Estimates, from a fitted model

Columns: ML-estimated band gap [eV]; ML-estimated formation enthalpy [eV/atom]; ML-estimated Vickers hardness [gigapascals]
Na₀.₉₉K₀.₀₁InI₄O₁₂ = 4.25, -0.71, 2.57
CsSrAsSe₄ = 1.97, -1.07, 1.11
CrFeS4 = 0.74, -0.61, 4.81
Cs2Ti0.5Mn0.5F6 = 3.39, -3.19, 1.67
Cd₂.₅₉P₂Zn₀.₄₁ = 0.79, -0.23, 2.45
EuSe₀.₀₈S₀.₉₂ = 1.74, -2.45, 2.62
Ge₂NdInSe₅ = 1.15, -0.86, 1.90
Rb7TaMo3S12 = 1.71, -1.20, 1.60
Bi₂P₂CO₉ = 4.09, -1.92, 4.15
TeSO = 2.30, -0.60, 1.87
AgAlGe₅Se₁₂ = 1.88, -0.44, 2.45
Rb₂ZnGeS₄ [Pmn2₁, no. 31] = 3.40, -1.12, 1.60
B₅.₉Al₀.₁P [R3̄m, no. 166] = 3.26, -0.38, 30.3
Pb₂SeS₃ = 0.93, -0.40, 1.29
Sm₂Te₃Ag₀.₀₀₅Cu₀.₀₄₅ = 0.79, -1.61, 2.19
BaLi2SnTe4 [I-42m] = 1.13, -1.02, 1.46
Cs₅Ga₃Ag₆Se₁₀ = 2.30, -0.84, 1.37
CaAl₃Fe₂Sb₅ = 0.23, -0.35, 3.63
Y4InSbTe9 [Aea2] = 0.61, -1.16, 2.03
Eu₂NiOsO₆ = 0.95, -2.32, 10.0
CsEuTiSe₄ = 1.00, -1.58, 1.74
Na₂Nd₆Hf₃B₂S₁₉ = 2.12, -1.88, 3.72
Tl₄Pb₀.₈Sn₀.₂I₆ = 2.26, -0.63, 0.374
BaGa₂SiO₆ = 5.17, -2.81, 9.8
Mn₁.₆Mg₀.₄Fe₃Ge₃O₁₂ [Ia3̄d, no. 230] = 2.06, -1.94, 10.1
Ba₂SrAs₂ [Cmc2₁, no. 36] = 1.40, -1.24, 2.02
Sr2CrReSe6 = 0.47, -1.13, 2.61
Ge₂Ga₂Te₂Se₃ = 1.27, -0.45, 1.94
CdSnSb₂ = 0.09, -0.05, 2.15
Tl₂Hg₂PdBr₈ = 2.17, -0.69, 0.55
Na₀.₀₃TlAg₀.₉₇Se₂ = 0.87, -0.20, 0.74
Na₂Zn₂.₉₉Cd₀.₀₁S₄ [P2/c, no. 13] = 3.48, -1.10, 1.58